Estimates from a network trained on simulations for materials that may not exist (not calculations):

MnCo7NiAs6 in P-4
functional: ML-r²SCAN
ΔEf: -0.2 eV atom⁻¹

Ag2SiSe3 in P2_1/c
functional: ML-r2SCAN+rVV10
remark: without LO-TO splitting
highest Γ-point phonon frequency: 478 cm-1

SrHfN2 in P6_3/mmc, at 300 K
functional: ML-r²SCAN
lattice contribution to thermal conductivity in the isotopically pure limit: 9 W/mK

double perovskite Ba2MgTeO6, neutral O vacancy (V(O)), O-rich
functional: ML-HSE
E_form: 3.5 eV

Ce3InS6 in P2_12_12, S vacancy (V(S)), in the growth that favours it most
functional: ML-r2SCAN with HSE06 band edges
remark: further charges may be stable
defect formation energy at mid-gap: 0.7 eV

Na(110) [Im-3m]/ScPdSb(110) [F-43m] interface
functional: ML-r2SCAN+rVV10 with HSE06 band edges
remark: this method failed a lab check
Schottky barrier to the conduction band: 0.5 eV

Ti0.76Si0.24O2 glass
functional: ML-r2SCAN+rVV10
remark: a learned potential made the glass
mass density: 3.4 g/cc

InGaSb (In content 12.5%)/In0.6875Al0.0625Ga0.25As0.75Sb0.25 heterojunction (substrate: GaSb(001))
functional: ML-HSE06+SOC
remark: this method failed a lab check
valence-band offset (first layer minus the second layer): 0.4 eV

amorphous W56N44
functional: ML-r²SCAN
remark: a learned potential made the glass
energy of formation ΔEf: 0.0 eV atom⁻¹

Zr2Ni12Ge7 in P-6
functional: ML-r²SCAN
predicted band gap: 0.0 eV

titanium monosulphide(10-11) surface in P-6m2
functional: ML-r²SCAN
γ_surf: 1.6 J m-2

non-crystalline Co0.56Ba0.07B0.24P0.13
functional: ML-r²SCAN
remark: a learned potential made the glass; the modulus is about 15% above a fully relaxed glass's
elastic modulus: 130 GPa

ScBiTe3 in Pnma
functional: ML-HSE
predicted band gap: 1.3 eV

amorphous Cr53Ba33Si14 oxide
functional: ML-r2SCAN+rVV10
remark: a learned potential made the glass
elastic modulus: 40 GPa

Nb0.62Sr0.38O1.93 glass
functional: ML-r2SCAN with HSE06's shift
remark: a learned potential made the glass; this method failed a lab check
predicted Tauc gap: 4.6 eV

Cu2Pd4GaSi5 in Pmn2_1, neutral Cu vacancy (V(Cu)), Cu-rich
functional: ML-r²SCAN
E_form: 0.9 eV